Estimates, from a fitted model

For each compound: ML-estimated c lattice parameter [Å]; ML-estimated highest phonon frequency [meV]; ML-estimated Young's modulus [gigapascals]
Ba₂Cu₂Nb₂O₉ [P-3c1] | 8.60 100 127
PdSe₀.₈₄Te₁.₁₆ [P-3m1] | 6.92 26.0 61
AsBaEuF [P4/nmm] | 11.74 27.2 62
LaNi₄.₆Al₀.₄ [P6/mmm] | 5.67 39.0 158
F₄Sr [I4/mmm] | 8.20 75.4 41.4
B₂Hf₂Mo [P4/mbm] | 3.134 77.7 377
Y₀.₀₂Mg₂.₉₈Bi₀.₅As₁.₅ [P-3m1] | 8.36 35.8 52
PbSe₄Zr [I4₁/a] | 10.63 32.9 45.9
Ge₆Ru₆Tb [P6/mmm] | 7.21 40.8 239
As₀.₅P₁.₅AlO₆ [P4₂/mnm] | 8.77 155 107
NdAl₁.₃Si₀.₇ [I4₁/amd] | 12.80 47.7 132
Pr₃Si₀.₉C₀.₁Se₂N₃ [R-3] | 10.58 121 111
Be₂O₇Sm₂Ti [P-42₁m] | 5.54 113 209
KO₂₅P₆Si₂Zr₃ [P-31c] | 12.61 160 107
Dy₆MnSb₂ [P-62m] | 5.03 22.2 86
LiRh3Ga2 [P6/mmm] | 4.030 46.3 201
MnS₆Ti₂Zn [R-3] | 13.72 48.5 75
BiCa₃Fe₃O₉ [P6₃cm] | 10.08 86.2 140
Co₀.₉₁Ge₃.₀₉ [P6₃/mmc] | 7.23 34.3 160
Ag₂Hg₂O₄Sr [P4/nbm] | 8.26 76.2 51
LiFeHSeO [P4/nmm] | 10.73 215 60
Zr6BPb2Cl17 [I4/m] | 10.46 65.1 34.9
Sr₀.₇Na₀.₁₅La₀.₁₀₅Tb₀.₀₄₅TiO₃ [I4/mcm] | 11.96 103 226
V₂Ge₀.₆As₀.₄C [P6₃/mmc] | 13.31 81.8 272